formula & space group & functional & formation energy [eV atom⁻¹] \\
\hline
Ag2CdSiTeS3 & Cm & ML-r2SCAN & -0.45 \\
Ca₄Os₂O₉ & P6₃/m & ML-r2SCAN & -2.36 \\
RuNbO₄ & P6₃ & ML-r2SCAN & -2.05 \\
Mn₆CoRh₅ & R3 & ML-r2SCAN & -0.36 \\